# ML estimates for real and hypothetical materials

yttrium scandate (Ibca, #73), Mg substitutional on Sc by ML-r2SCAN with HSE06 band edges (remark: further charges may be stable) → transition level above valence band (0/-1) 1.05 eV
MnCd9Ag4Sb2Se6S9 (P1, #1), Li substitutional on Mn by ML-DD-RSH-CAM (remark: further charges may be stable) → transition level above valence band (0/-1) 0.21 eV
strontium telluride (Fm-3m, #225), Ce substitutional on Sr by ML-r2SCAN+rVV10 with HSE06 band edges (remark: further charges may be stable) → transition level above valence band (0/-1) 2.53 eV
VSF3 (P21/c, #14), native F interstitial by ML-HSE (remark: further charges may be stable) → transition level above valence band (0/-1) 1.60 eV